Estimates from a network trained on simulations for possibly hypothetical materials.

Fr2Ni2TeO6 in C2/m, neutral O vacancy, O-rich by ML-r²SCAN+U → formation energy E_f 2.97 eV
Cu2BaSnTeSe3 in Cm, neutral Cu vacancy, Cu-rich by ML-r²SCAN+rVV10 → formation energy E_f 0.06 eV
AsGeNb in P4/nmm, neutral vacancy on the Nb sublattice (VNb), niobium chemical potential at its upper limit by ML-r²SCAN → formation energy E_f 2.89 eV
AsB2Ba4CuS6 in P6_3/mmc, neutral vacancy on the S sublattice (VS), sulfur chemical potential at its upper limit by ML-r²SCAN+rVV10 → formation energy E_f 4.13 eV
BrNa3O in Pm-3m, neutral vacancy on the O sublattice (VO), oxygen chemical potential at its upper limit by ML-r²SCAN → formation energy E_f 4.98 eV
Al2O7Ti2 in Fd-3m, neutral vacancy on the Al sublattice (VAl), aluminum chemical potential at its upper limit by ML-r²SCAN → formation energy E_f 10.46 eV
Sc3NiPt2 in P4/mmm, neutral Sc vacancy, Sc-rich by ML-r²SCAN → formation energy E_f 2.40 eV
PtO2 in R-3m, neutral O vacancy, O-rich by ML-r²SCAN → formation energy E_f 2.35 eV
Mg3ZnSe4 in P-43m, neutral Zn vacancy, Zn-rich by ML-r²SCAN+rVV10 → formation energy E_f 4.53 eV
LuNi4In in F-43m, neutral Ni vacancy, Ni-rich by ML-r²SCAN → formation energy E_f 1.16 eV
Au2Cr2Zn7 in C2/m, neutral vacancy on the Zn sublattice (VZn), zinc chemical potential at its upper limit by ML-r²SCAN → formation energy E_f 0.66 eV
C13H12N4O2 in P-1, neutral vacancy on the O sublattice (VO), oxygen chemical potential at its upper limit by ML-r²SCAN+U → formation energy E_f 2.13 eV
MnTeY3 in P2_1/m, neutral vacancy on the Te sublattice (VTe), tellurium chemical potential at its upper limit by ML-r²SCAN+rVV10 → formation energy E_f 4.34 eV
ordered La2Te1.5S3.5 in Fm-3m, neutral vacancy on the S sublattice (VS), sulfur chemical potential at its upper limit by ML-r²SCAN → formation energy E_f 1.20 eV
AuBe in Fd-3m, neutral vacancy on the Au sublattice (VAu), gold chemical potential at its upper limit by ML-r²SCAN → formation energy E_f 1.47 eV
Ag2BePbS4 in I-4, neutral vacancy on the Ag sublattice (VAg), silver chemical potential at its upper limit by ML-r²SCAN+rVV10 → formation energy E_f 1.00 eV